# Output of a DFT surrogate

compound & space group & functional & optical anisotropy Δn \\
\hline
monoclinic BeSi₄Te₃C & C2 & ML-HSE06 & 0.217 \\